compound; space group; case; method; remark; result
Ni4Zn3Ga; Pmma; -; ML-r²SCAN; -; estimated electronic band gap 0.0 eV
rhodium(111)/monolayer bismuth telluride contact; -; -; ML-r²SCAN+rVV10 with HSE06 band edges; this method failed a lab check; electron injection barrier -0.6 eV
La4N3H; Cmmm; (010) face; ML-r²SCAN; -; E_ads(H) from r2SCAN -0.6 eV
amorphous Zr55Al34Si11 oxynitride with 36% N; -; -; ML-r²SCAN; a learned potential made the glass; ε(0) 19